{"compound": "LiTaO₃(101̄0)–CuAu(101) interface", "method": "ML-r2SCAN+rVV10", "spacing [Å]": 1.9}
{"compound": "CuPd(110) on Ta2C(01−12) (anti-CdI2 structure)", "method": "ML-r2SCAN+rVV10", "spacing [Å]": 1.8}
{"compound": "KCl(110)–Mg(0001) interface", "method": "ML-r2SCAN+rVV10", "spacing [Å]": 2.9}
{"compound": "VC(110)–Pt(111) interface", "method": "ML-r2SCAN+rVV10", "spacing [Å]": 1.8}
{"compound": "Mo(110) on IrSi(011) (MnP structure)", "method": "ML-r2SCAN+rVV10", "spacing [Å]": 1.9}
{"compound": "TiAl(101) on Ti-ended TiB2(0001) (aluminium diboride structure)", "method": "ML-r2SCAN+rVV10", "spacing [Å]": 2.4}
{"compound": "O-terminated PdCoO₂(0001)–Pd(001) interface", "method": "ML-r2SCAN+rVV10", "spacing [Å]": 2.0}
{"compound": "Zr-terminated CaZrO₃(010)–Mg(0001) interface", "method": "ML-r2SCAN+rVV10", "spacing [Å]": 1.9}
{"compound": "Ir(111) on Sb2O3(100) (valentinite structure)", "method": "ML-r2SCAN+rVV10", "spacing [Å]": 2.2}
{"compound": "Ba(110) on OsB2(110) (ruthenium diboride structure)", "method": "ML-r2SCAN+rVV10", "spacing [Å]": 2.3}
{"compound": "Ca-terminated CaTiO₃(010)–Cu(001) interface", "method": "ML-r2SCAN+rVV10", "spacing [Å]": 2.3}
{"compound": "Pt3Sn(111) on Sr-ended SrSnO3(010) (orthorhombic perovskite structure)", "method": "ML-r2SCAN+rVV10", "spacing [Å]": 2.6}
{"compound": "TiSi(001)–Ce(001) interface", "method": "ML-r2SCAN+rVV10", "spacing [Å]": 2.1}
{"compound": "Au(111) on CaO(110) (rock salt structure)", "method": "ML-r2SCAN+rVV10", "spacing [Å]": 2.5}
{"compound": "RuO₂(100)–Ni(001) interface", "method": "ML-r2SCAN+rVV10", "spacing [Å]": 1.3}
{"compound": "V₂C(111)–Ga(010) interface", "method": "ML-r2SCAN+rVV10", "spacing [Å]": 1.2}